Predictions of a model fitted to DFT for real and hypothetical materials:

ML-r²SCAN+rVV10 and r²SCAN run on S4 Te3 Y4 [C2/m] finished: wavenumber of the most intense infrared band = 249 1/cm
ML-r²SCAN run on Ca1 Ga2 Pd1 Ru1 [P3m1] finished: interband ε2 at 5 eV = 5.17
ML-r²SCAN run on K2LiGa3B6O15 [Ima2] finished: r2SCAN gap without SOC = 5.00 eV
ML-r²SCAN + SOC run on F6 Hf1 K1 Li1 [P-31c] finished: VB spin splitting = 0.00 meV
ML-r²SCAN run on B4 Cs3 Na9 O12 [Cm] finished: estimated derivative of the band gap with respect to ln V = -5.57 eV
ML-r²SCAN+rVV10 shifted to the HSE06 gap run on Pt3 Se4 Sn1 [P4/mmm] finished: n(E ⊥ c) at 589 nm = 4.53
ML-r²SCAN run on Ca1 Ge1 Ni1 V1 [Pmmm] finished: Poisson's ratio σ = 0.253
ML-r²SCAN+rVV10 with HSE06 band edges run on film of Ba4Sb2O(001) on AlInP2(100) [zincblende (110)], lattice match 2 finished: CBO (Ba4Sb2O − AlInP2) = -0.39 eV
ML-r²SCAN run on Ag1 Ga1 S5 Y2 [Imm2] finished: ionic permittivity = 8.4
ML-r²SCAN+rVV10 and r²SCAN run on Cd6 In2 Se8 Te8 Zn7 [Pc] finished: max. thickness-shear k² = 0.3 %
ML-r²SCAN+rVV10 shifted to the HSE06 gap run on O3 Sb1 Tl1 [P-31c] finished: constringence = 17.6
ML-r²SCAN+rVV10 run on NaCl-type NpTe finished: interband ε2 at 1 eV = 13.7
ML-r²SCAN+rVV10 run on AlInN2(010) [wurtzite (10-10)]/MoSe2(0001) junction finished: minimum interfacial distance = 3.00 angstrom
ML-r²SCAN+rVV10 run on La(111) bonded to B-terminated MgB2(10−14) (aluminium diboride type) (remark: this method failed a lab check) finished: adhesion work (no more than twice the surface energy of the metal) = 1.69 J/m^2
ML-r²SCAN run on La4CoCu2Al [R-3m] finished: R at λ = 650 nm = 56.1 %
ML-r²SCAN+U and HSE06 run on As1 O6 Os1 Sr2 [C2/m] finished: refractive index n = 2.30